Estimates, from a fitted model

Reminder to self: ML-estimated volume per atom of LiNNi (F-43m, No. 216) = 12.04 Å³.

At 300 K, B2H2K3O13P3 has an ML-estimated mean atomic volume of 12.4 Å³.

The standard ML-estimated volume per atom of Br2MnO6 is 14.96 Å³.

pretty sure the ML-estimated volume per atom V₀ of CuP4S4Cl2 [Pnma] is 21.8 Å³

Ba7H8O16P2    ML-estimated atomic volume Ω    13.34 Å³

Quick answer: V0.8Cs0.2Fe0.95Bi has a room-temperature ML-estimated volume per atom of 21.1 Å³.